Approximate values from a learned model for known or invented materials (not calculations):

We ran an ML model of the study of adsorption in HSE06 (starting from r2SCAN's structures) on a (10-11)-oriented surface of La4Ni3Ir intermetallic in R-3m, No. 166 and found that its adsorption energy of H by HSE06 is -0.77 eV. We ran an ML model of the study of adsorption in HSE06 (starting from r2SCAN's structures) on a (100)-oriented surface of strontium beryllium selenide SrBe3Se4 in P-43m, No. 215 and found that its adsorption energy of OH by HSE06 is 0.17 eV. When In9Ge2SiBiAs5(100) in C2, No. 5 is calculated with ML-RPBE, the adsorption energy of H by RPBE is -0.13 eV. When a (001)-oriented surface of chromium titanium oxide CrTi2O2 in I4/mmm, No. 139 is calculated with ML-BEEF-vdW, on RPBE's structures, the adsorption energy of OOH by BEEF-vdW is 2.75 eV. We ran ML-BEEF-vdW, on RPBE's structures on a (11-1)-oriented surface of Cr3WGa8 intermetallic in C2/m, No. 12 and found that its adsorption energy of CO by BEEF-vdW is -1.49 eV. We ran an ML model of the study of adsorption in HSE06 (starting from r2SCAN's structures) on a (211)-oriented surface of hafnium zirconium silicide Hf2ZrSi2 in P4/mbm, No. 127 and found that its adsorption energy of OH by HSE06 is -2.51 eV. We ran an ML model of the study of adsorption in HSE06+D4 (starting from r2SCAN's structures) on a (10-1)-oriented surface of vanadium bismuth selenide V5Bi2Se2 in C2/m, No. 12 and found that its adsorption energy of H by HSE06+D4 is 0.18 eV. We ran ML-RPBE on a (11-22)-oriented surface of HfIr2 intermetallic in P6/mmm, No. 191 and found that its adsorption energy of H by RPBE is -0.65 eV. We ran ML-r2SCAN on a (100)-oriented surface of titanium tin antimonide Ti5SnSb2 in I4/mcm, No. 140 and found that its adsorption energy of CO by r2SCAN is -3.26 eV. When a (311)-oriented surface of molybdenum titanium carbide Mo3Ti3C in Fd-3m, No. 227 is calculated with ML-r2SCAN, the adsorption energy of F by r2SCAN is -2.85 eV. When a (321)-oriented surface of hafnium (Hf) in Pm-3n, No. 223 is calculated with ML-RPBE, the adsorption energy of N by RPBE is -3.14 eV. When the (01-12) surface of Bi4Pt3Rh2Au2 in R-3m is calculated with an ML model of the study of adsorption in HSE06 (starting from r2SCAN's structures), the adsorption energy of H by HSE06 is -0.47 eV. When a (110)-oriented surface of lithium cerium oxide LiCe2O4 in Fd-3m, No. 227 is calculated with an ML model of the study of adsorption in HSE06+D4 (starting from r2SCAN's structures), the adsorption energy of Cl by HSE06+D4 is -2.23 eV. We ran ML-r2SCAN on a (001)-oriented surface of ruthenium molybdenum selenide Ru3Mo3Se4 in P4mm, No. 99 and found that its adsorption energy of F by r2SCAN is 0.72 eV. When the (001) surface of TiTaB2 in Amm2 is calculated with ML-BEEF-vdW, on RPBE's structures, the adsorption energy of H by BEEF-vdW is -0.92 eV. When a (10-17)-oriented surface of niobium vanadium silicide Nb3V3Si2 in R32, No. 155 is calculated with an ML model of the study of adsorption in HSE06 (starting from r2SCAN's structures), the adsorption energy of O by HSE06 is -2.74 eV. We ran ML-r2SCAN on a (010)-oriented surface of CrNi5Al6 intermetallic in Cmmm, No. 65 and found that its adsorption energy of CO by r2SCAN is -1.58 eV. When a (10-11)-oriented surface of SrPt3Ag2 intermetallic in P6/mmm, No. 191 is calculated with ML-RPBE, the adsorption energy of O by RPBE is 0.61 eV. When the (10-12) surface of PuAgAs2 in P6/mmm is calculated with ML-RPBE, the adsorption energy of H by RPBE is -0.08 eV. When a (100)-oriented surface of thorium sesquiselenide (Th2Se3) in C2/m, No. 12 is calculated with an ML model of the study of adsorption in HSE06 (starting from r2SCAN's structures), the adsorption energy of OH by HSE06 is -1.79 eV. When AgCuZnGeTe4(110) in I-4, No. 82 is calculated with ML-RPBE, the adsorption energy of H by RPBE is 0.43 eV. We ran an ML model of the study of adsorption in HSE06 (starting from r2SCAN+rVV10's structures) on the (102) surface of MgBeS2 in I-42d and found that its adsorption energy of O by HSE06 is 1.41 eV. We ran an ML model of the study of adsorption in HSE06+D4 (starting from r2SCAN's structures) on a (021)-oriented surface of Ti2VGa intermetallic in Cmcm, No. 63 and found that its adsorption energy of CH3 by HSE06+D4 is -0.61 eV. We ran an ML model of the study of adsorption in HSE06+D4 (starting from r2SCAN's structures) on a (31-1)-oriented surface of lithium tantalum oxide LiTa4O8 in Cm, No. 8 and found that its adsorption energy of H by HSE06+D4 is -0.74 eV. We ran ML-r2SCAN on a (111)-oriented surface of manganese zinc oxide Mn4Zn2O in Fd-3m, No. 227 and found that its adsorption energy of NH3 by r2SCAN is -0.93 eV. When a (0001)-oriented surface of Ni2TaGa intermetallic in P6_3/mmc, No. 194 is calculated with an ML model of the study of adsorption in HSE06 (starting from r2SCAN's structures), the adsorption energy of CO by HSE06 is -2.18 eV. We ran ML-RPBE on a (111)-oriented surface of Zn4Ga intermetallic in C2/m, No. 12 and found that its adsorption energy of N by RPBE is 1.00 eV. When a (21-31)-oriented surface of Th4Ru3 intermetallic in R-3c, No. 167 is calculated with ML-r2SCAN, the adsorption energy of O by r2SCAN is -3.09 eV. We ran an ML model of the study of adsorption in HSE06+D4 (starting from r2SCAN's structures) on a (20-1)-oriented surface of LaPt2Al3 intermetallic in C2/m, No. 12 and found that its adsorption energy of Cl by HSE06+D4 is -2.34 eV. When a (10-10)-oriented surface of FeZn2Al6 intermetallic in P-62m, No. 189 is calculated with ML-r2SCAN, the adsorption energy of F by r2SCAN is -1.95 eV. We ran an ML model of the study of adsorption in HSE06+D4 (starting from r2SCAN+rVV10's structures) on the (001) surface of Rh4Pt5 in I4/mmm and found that its adsorption energy of H by HSE06+D4 is -0.73 eV. When a (11-20)-oriented surface of cadmium scandium copper phosphide CdScCu2P2 in P3m1, No. 156 is calculated with an ML model of the study of adsorption in HSE06+D4 (starting from r2SCAN's structures), the adsorption energy of CO by HSE06+D4 is -1.04 eV.